Surrogate-model predictions for materials that may not exist (not simulated directly):

When Ce2Rh4Ni2B (2 1 1) in No. 139 is calculated with ML-DFT (r2SCAN), the work function is 3.62 eV.
We ran ML-r2SCAN+rVV10 on melt-quenched amorphous As–Sb–Te (4 at.% As, 82 at.% Sb and 14 at.% Te) (remark: a learned potential made the glass) and found that its density is 6.08 g/cm³.
We ran ML-hybrid DFT (HSE06) on Li7InCu7AgF18 in No. 166 and found that its electronic permittivity is 2.70.
We ran ML-r2SCAN+rVV10 on Pt(001) on LiNbO3(11−20) (lithium niobate structure) (remark: this method failed a lab check) and found that its work of separation is 1.17 J/m².
We ran ML-r2SCAN+rVV10 on tetragonal RbAlF4 (001) covered by cubic MgAg (110) (remark: this method failed a lab check) and found that its work of separation is 0.13 J/m².
We ran ML-HSE06 + spin-orbit coupling on In0.5Ga0.5As0.9375Sb0.0625/In0.0625Ga0.9375As on InP(001) (remark: this method failed a lab check) and found that its hole barrier from the first layer into the second is -0.07 eV.
When N_S in HgZn2S3 in No. 43 (in the growth limit that most favours this defect) is calculated with ML-r2SCAN with HSE06 band edges (remark: further charges may be stable), the formation energy with Fermi level in mid gap is 3.35 eV.
We ran ML-DFT (r2SCAN) on Sr2Cd3O4Cl2 (0 0 1) in No. 139 (from the bulk band edges) and found that its ionization potential is 5.98 eV.